Estimates, from a fitted model

Columns: ML-estimated Debye temperature [K]; ML-estimated incompressibility [gigapascals]; ML-estimated thermal expansion coefficient [10⁻⁶/K]; ML-estimated atomic volume [Å³]
TiCr₂Se₄ | 277, 67, 12, 19.5
Re₂Cr₃(PO)₂ | 377, 200, 7.9, 12.0
Ag₂K₄Zn₂O₅ | 243, 42.0, 19, 19.4
LaNi₃O₂ | 354, 140, 13, 13.1
K₃Sb₄Rh | 162, 20.0, 29, 35
CaAlGe | 286, 52, 16, 23
orthorhombic SrAs₂Pt₃ (Pnma, orthorhombic) | 219, 123, 13, 18.8
BaRu₂P₂ | 322, 86, 9, 19.7
LaSnPd₁₈W₂ | 264, 172, 11, 15.6
TiNi₈ | 446, 195, 12, 11.3
ZrAu₂ | 223, 157, 11, 18.3
Rh₁.₀₈Ge₀.₉₅Si₀.₀₅ | 344, 168, 13, 14.7
orthorhombic EuRhSb₀.₃Sn₀.₇ (Pnma, orthorhombic) | 207, 84, 14, 22
Pd11As8 | 221, 133, 15, 16.1
ScPd2Si | 297, 146, 14, 15.4
Fe₆GeMo₁₂C₃ | 439, 262, 9, 12.8
Zr8NiSb2P | 328, 119, 10, 21
NbSeZn | 286, 96, 11, 17.8
Ba(H2SO4)2(HSO4)2 | 300, 23.6, 28, 12.2
Si₃PbSeO₁₀ | 382, 63, 9, 13.7
Be₂Al | 817, 107, 14, 10.8
Pt₄MgNi | 279, 205, 11, 14.9
Y₂N₃ | 482, 141, 10, 14.0
CaSi7Ag3 | 386, 90, 12, 18.4
Sr₃ScLa₃O₉ | 404, 114, 10, 15.9
Re0.1Os0.9 (P63/mmc) | 469, 405, 5.1, 14.0
KHoSe₂ | 237, 40.4, 16, 28
La₃Bi₄Rh₃ | 196, 89, 14, 25
Ni₀.₅₉Ir₀.₄₁ | 403, 261, 9, 12.3
cubic Fe₃RhGa (P2₁3, cubic) | 356, 159, 11, 13.0
Nb0.7Hf0.3 (Im-3m) | 198, 142, 7.9, 19.4
Yb₀.₂₉₄La₀.₀₀₆Co₄Sb₁₂ | 300, 94, 10, 23